Estimates for ideal, clean interfaces

We ran ML-predicted r2SCAN+rVV10 on cubic MgAu(100)/cubic MgAg(100) and found that its ideal work of separation is 2.85 J/m².

When fcc Pt(111)/rutile IrO2(101) is calculated with ML-predicted r2SCAN+rVV10, the ideal work of separation is 2.23 J/m².

When hexagonal C(0001)/orthorhombic Ca3SiO(110) is calculated with ML-predicted r2SCAN+rVV10 (remark: this method failed a lab check: work of separation), the ideal work of separation is 0.63 J/m².

We ran ML-predicted r2SCAN+rVV10 on antifluorite Na2Te(110)/tetragonal Ba2PbO4(001) and found that its ideal work of separation is 0.46 J/m².

When Y(0001) on HfO2(111) (baddeleyite structure) is calculated with ML-predicted r2SCAN+rVV10 (remark: this method failed a lab check: a work of adhesion's change between two substrates), the ideal work of separation is 1.96 J/m².

We ran ML-predicted r2SCAN+rVV10 on L12 Ni3Si(100)/bcc Cr(100) and found that its ideal work of separation is 4.21 J/m².

When L12 Ni3Si(110)/rhombohedral Pt3Te4(0001) is calculated with ML-predicted r2SCAN+rVV10, the ideal work of separation is 2.29 J/m².

When cubic GaAs(100)/tetragonal BaTe2(101) is calculated with ML-predicted r2SCAN+rVV10, the ideal work of separation is 0.92 J/m².

When tetragonal FePd(001)/trigonal CaI2(0001) is calculated with ML-predicted r2SCAN+rVV10 (remark: this method failed a lab check: work of separation), the ideal work of separation is 0.38 J/m².

When cubic RuAl(111)/orthorhombic Pt3Ge2(001) is calculated with ML-predicted r2SCAN+rVV10, the ideal work of separation is 3.38 J/m².

When orthorhombic PtSi(100)/tetragonal Li2CN2(101) is calculated with ML-predicted r2SCAN+rVV10 (remark: this method failed a lab check: work of separation), the ideal work of separation is 0.83 J/m².

When cubic AlAs(110)/cubic LiBr(110) is calculated with ML-predicted r2SCAN+rVV10, the ideal work of separation is 0.77 J/m².